Read every value below as a machine-learned estimate of what the stated method would give, not as a calculation or measurement. Some random noise has been added.

Note on the Ir(111)/Ni2B(101) boundary decorated with 5.2e14 aluminum atoms per square centimetre (remark: not checked against measurements): work of separation after relaxation with estimated r²SCAN is about 3.4 J/m².
Note that the estimated HSE06 association energy (positive = bound) for neutral pair from neutral constituents for a phosphorus–copper defect pair (P_O–Cu_i) in cubic magnesium oxide MgO (Fm-3m) is about 5.38 eV.
In estimated HSE06, the complex binding energy for neutral pair from neutral constituents (isolated defects minus complex) associated with the Au–C complex (Au_Sn–C_Sn) in tetragonal tin(II) oxide is -0.1 eV.
We report the estimated r2SCAN+rVV10 relaxed work of separation (impurity left on the energetically preferred surface) for the Cu(001)/Mo2C(111) stack with 1/4 ML of sulfur between the layers (remark: this method has passed no lab check, and failed one on pairs that react) as 2.13 J/m².
